These calculated values have been blurred a little, so none is exact.

Property: ΔG_seg (bulk → GB); system: thallium in gold at 450 K; approximate DFT (r2SCAN) value: -0.43 eV.
For nitrogen replacing oxygen adjacent to nitrogen replacing oxygen in cubic scandium oxide, we find the approximate hybrid DFT (HSE06) metastable donor ionization energy (0/+) to be about 2.10 eV.
The value we adopt for the approximate dielectric-dependent hybrid + SOC E_c(SrHf₀.₇₅Ti₀.₂₅O₃) - E_c(PbZrO₃) of the PbZrO₃/SrHf₀.₇₅Ti₀.₂₅O₃ interface, coherently strained to (001)-oriented PrScO₃ (remark: this method failed a lab check: barrier for electrons) is about 0.60 eV.
In the case of a Σ3 (112) twin boundary in molybdenum with oxygen replacing the host atom at one spacious site per 2 boundary unit cells, the energy of segregation per defect from approximate r2SCAN (Ansatz, on a learned potential's structure, grain ang: 15, mesh ang: 48, relaxed ang: 10) is -0.37 eV.
Evaluating the (-/+) level relative to the valence band maximum for a missing cadmium atom adjacent to iodine replacing tellurium in cadmium telluride (CdTe) with approximate hybrid DFT (HSE06) gives 0.19 eV.
If you need the upper limit of the migration energy for three-dimensional diffusion for vacancy-assisted diffusion of substitutional chlorine on oxygen sites in hexagonal lanthanum oxide (No. 164, q=+1) (remark: If the spin changes on the way, to 2 unpaired electrons, the barrier in r2SCAN could be as low as 2.40 eV; If the spin changes on the way, to 2 unpaired electrons, the barrier in HSE06 could be as low as 2.57 eV), approximate DFT (r2SCAN) gives 2.9 eV.
Evaluating the upper limit of the migration energy for three-dimensional diffusion for Zrᵢ diffusion in bulk 2H-tungsten diselenide (No. 194, q=+2, unpaired electrons: 2) (remark: r2SCAN's barrier changed by -0.15 eV from the smaller supercell to the larger, so it may not be converged in the cell's size) with approximate DFT (r2SCAN) gives about 3.86 eV.
